Neural-network predictions for materials that may not exist (not simulated directly)

[ML-r2SCAN+U] Li4CoTiO6 [C2]: hole effective mass = 2.97 m0
[ML-r2SCAN+rVV10] ML ZrNCl/Zn(0001) interface: ideal work of separation (unrelaxed) = 0.31 J m-2
[ML-r2SCAN+U] Ca10Tc5Pd2Pt3O30 [P3]: CBM effective mass = 5.3 m0
[ML-r2SCAN+rVV10] film of TaRu(101) on InSb(110) (remark: this method failed a lab check): work of interfacial separation = 2.07 J m-2
[ML-DFT (r2SCAN)] Ag on In2AsP(110): interface energy E_int = 0.70 J m-2
[ML-DFT (r2SCAN)] Nb5TaAl4 [P4/mmm]: predicted energy gap = 0.00 eV
[ML-DFT (r2SCAN)] (10-12) ScTiN4 surface [P6/mmm]: surface energy per unit area = 0.77 J m-2
[ML-r2SCAN+rVV10 with HSE06 band edges] LiRhO2(10-14)/MoSe2(0001) heterostructure: VBM of LiRhO2 relative to MoSe2 = -0.26 eV